{"formula": "Ba8La15FeO32", "sg": "R-3m", "case": "(10-11) surface", "xc": "ML-DFT-r2SCAN", "surface energy σ [J/m2]": 0.86}
{"formula": "K3Sr2Cd2Bi3F20", "sg": "#141", "case": "(112) surface", "xc": "ML-DFT-r2SCAN", "surface energy σ [J/m2]": 0.41}
{"formula": "Al3In6Co4Sb3Rh8", "sg": "#65", "case": "(061) surface", "xc": "ML-DFT-r2SCAN", "surface energy σ [J/m2]": 1.31}
{"formula": "Rh2IrPt", "sg": "I4/mmm", "case": "(116) surface", "xc": "ML-DFT-r2SCAN", "surface energy σ [J/m2]": 2.45}
{"formula": "Sc2O3", "sg": "Pnma", "case": "(102) surface", "xc": "ML-r²SCAN+rVV10", "surface energy σ [J/m2]": 1.42}
{"formula": "ZnGa5Al", "sg": "#123", "case": "(111) surface", "xc": "ML-DFT-r2SCAN", "surface energy σ [J/m2]": 0.52}
{"formula": "BaIn2P2", "sg": "P63/mmc", "case": "(10-11) surface", "xc": "ML-DFT-r2SCAN", "surface energy σ [J/m2]": 0.72}
{"formula": "Zn2CePtO6", "sg": "#225", "case": "(100) surface", "xc": "ML-DFT-r2SCAN", "surface energy σ [J/m2]": 1.15}
{"formula": "C18H4F4N4S4", "sg": "#2", "case": "(201) surface", "xc": "ML-r²SCAN+rVV10", "surface energy σ [J/m2]": 0.14}
{"formula": "Bi8InIr7O32", "sg": "#1", "case": "(100) surface", "xc": "ML-r²SCAN+rVV10", "surface energy σ [J/m2]": 1.01}
{"formula": "Au4NiC2", "sg": "#63", "case": "(023) surface", "xc": "ML-DFT-r2SCAN", "surface energy σ [J/m2]": 0.77}
{"formula": "Tb12Sc4Co21Ge13", "sg": "#164", "case": "(01-11) surface", "xc": "ML-DFT-r2SCAN", "surface energy σ [J/m2]": 1.60}